According to ML-r2SCAN+rVV10 with HSE06 band edges, wurtz-stannite Cu₂MgSiS₄ (010) covered by hexagonal Mg (0001) (remark: this method failed a lab check) has an electron barrier height of 1.26 eV.
According to ML-r2SCAN meta-GGA, the (010) surface of BaMnB2O5 (space group P2/m) (from the bulk band edges) has an IP of 4.42 eV.
According to ML-HSE06 hybrid DFT, KY2NbO6 (space group C2/m) has a predicted E_gap of 5.33 eV.
According to ML-r2SCAN with HSE06 band edges, zinc at an interstitial site in Ge₃BPC₃ (space group Pm, monoclinic) (Δμ at the growth limit of lowest defect ΔHf) (remark: further charges may be stable) has a formation energy with the Fermi level at midgap of 4.51 eV.
At the ML-r2SCAN meta-GGA level, the Nb₃Ga₂–SiGe (100) interface shows a specific interfacial energy of 0.91 J m-2.
According to ML-r2SCAN on a learned potential's paths, selenium diffusion via vacancies in PtSe₂ (space group Cmcm, orthorhombic) (path: the easiest) has a diffusion energy barrier of 1.54 eV.
According to ML-r2SCAN meta-GGA, BaAuRuGa₂ (space group I-4m2, tetragonal) has a bulk modulus K of 65 GPa.
According to ML-r2SCAN with hybrid band edges, a-Si₀.₆Ge₀.₄O₂ on monolayer WSe₂ (remark: a learned potential made the glass; this method failed a lab check) has a CBO (Si₀.₆Ge₀.₄O₂ relative to WSe₂) of 1.24 eV.
According to ML-r2SCAN meta-GGA, Nb₁₂Pd₃Ir (space group P-42m, tetragonal) has an ωp of 2.79 eV.
At the ML-DFT (PBEsol) level, La₂CrN₃ (space group Cmce, orthorhombic) shows a predicted E_gap of 0.00 eV.
According to ML-r2SCAN+rVV10, the YbScI₆(0001) surface (space group P-31c, trigonal) has an IP of 6.76 eV.
At the ML-r2SCAN meta-GGA level, LaV8SiNiN11 (space group P-4) shows a ΔHf of -1.13 eV/atom.
According to ML-r2SCAN meta-GGA, Y₄NiRh₃ (space group Pm, monoclinic) has an ωp of 3.12 eV.
According to ML-HSE06 with spin–orbit coupling, In0.625Al0.375As0.75Sb0.25/In0.5625Al0.125Ga0.3125As0.25Sb0.75 on In0.8125Al0.1875As(001) (remark: this method failed a lab check) has a VBO (In₀.₆₂₅Al₀.₃₇₅As₀.₇₅Sb₀.₂₅ relative to In₀.₅₆₂₅Al₀.₁₂₅Ga₀.₃₁₂₅As₀.₂₅Sb₀.₇₅) of -0.56 eV.
At the ML-r2SCAN with HSE06 band edges level, the V₂AlC–Cd₂SeTe (001) interface (remark: this method failed a lab check) shows an electron barrier height of -0.08 eV.
At the ML-r2SCAN+rVV10 with HSE06 band edges level, a hydrogen substitutional on sulfur in SrY₂S₄ (space group Cmcm, orthorhombic) (Δμ at the growth limit of lowest defect ΔHf) (remark: further charges may be stable) shows a formation energy with the Fermi level at midgap of 0.22 eV.